A fitted model's guesses for materials that may not exist (not simulated directly).

Compound; Symmetry; Case; Method; Remark; Result
monoclinic Ba1 Ru3 Ti9; C2/m; -; ML-r²SCAN; -; shear modulus 36.4 GPa
SeSn2; P6/mmm; -; ML-r²SCAN; -; phonon-limited resistivity at 300 K 31.0 μΩ cm
rhombohedral Bi3 Se4; R-3m; -; ML-r2SCAN+rVV10; -; mean linear thermal expansion at 300 K 18.8 ppm/K
Pt; -; dilute limit of Sr doping; ML-r²SCAN; -; heat of solution from its element -0.43 eV
monoclinic Hf1 Mn2 Pd8; C2/m; (100) surface plane; ML-RPBE; -; adsorption energy of H by RPBE -0.23 eV
Hf2Cu2Ag; C2/c; Ag and Cu on each other's sites, charge: 0; ML-r²SCAN; -; energy to exchange two nearby atoms 0.30 eV
tetragonal O5 S1 Sc2 Sr3; P4/mmm; -; ML-r²SCAN; without LO-TO splitting; highest zone-center phonon frequency 764 cm-1
cubic Cr; Im-3m; dilute limit of Mg doping; ML-r²SCAN; -; heat of solution from its element 1.29 eV
hexagonal B6 Cr2 Sc1; P6/mmm; (11-22) surface plane; ML-r²SCAN; -; surface energy 2.49 J/m2
CdAl2SiAs4; I-42m; interstitial Cu; an ML model of the study of a defect (r2SCAN+rVV10, against HSE06's band edges); further charges may be stable; defect's formation energy in mid-gap, under the growth that favours it 1.45 eV
cubic B3 Fe3 Ir3 Sb3 Ta8; Im-3m; -; ML-r²SCAN; -; shear modulus 111 GPa
orthorhombic Al1 In1 Mg1 O4; Cmcm; (001) surface plane, from the bulk band edges; ML-HSE06; -; ionization energy 6.87 eV